All results below come from a machine-learned surrogate that estimates what the named method would give; none is a calculation or measurement. Some random noise has been added.

Estimated HSE06 interstitial trapping energy (energy before capture minus energy after, neutral charge states throughout) for the Al_i defect added to the S4V complex in Si: 1.2 eV.
Modelling rutile GeO2 in which an empty O lattice site has captured a single Zn interstitial with estimated HSE06, one finds that the association energy (energy released on pairing, with all species neutral) is 1.5 eV.
The short answer is that the estimated r2SCAN solute segregation energy (energy with the dopant at its preferred interface site less that with it in the semiconductor) for Ga on a host lattice site at the boundary between Si(111) and a film of Mg (remark: an idealized interface) is -0.90 eV.
The value we adopt for the estimated HSE06 pairwise binding energy of Zn occupying one Si site immediately neighbouring interstitial Sc in Si (remark: all defects neutral) is about 2.14 eV.
Q: What is the estimated r2SCAN+rVV10 work of separation for the interface between Ga(010) and MgF2(100) (rutile structure) containing 1.1e15 C atoms per square centimetre (remark: this method failed a lab check: a work of adhesion's change between two substrates)? A: 0.4 J/m2.
Note on Mo(110) deposited over an amount of N equivalent to 1/3 ML on CrB-type NbB(111) (remark: not checked against measurements): work of separation (relaxed separated slabs minus the joined interface, per unit area, with the impurity on its preferred side) with estimated r2SCAN is 3.6 J/m².
In this work, the relaxed work of separation (cost per unit area of detaching the film, with the impurity on the more favourable face) for the Ir(001)-on-rock salt-type NaF(001) interface carrying 2.1e14 atoms/cm² of H (remark: not checked against measurements) at the estimated r2SCAN level is 0.1 J/m2.
